Estimates from a network trained on simulations for materials that may not exist (not first-principles results)

Os(0001) contact to 1L-PtTe2; ML-r2SCAN+rVV10; rigid work of separation: 1.8 J/m^2
Ti3InN(111)/hexagonal GaN(11-20); ML-r2SCAN+rVV10 with HSE06 band edges (remark: this method failed a lab check); barrier height ΦBn: 0.7 eV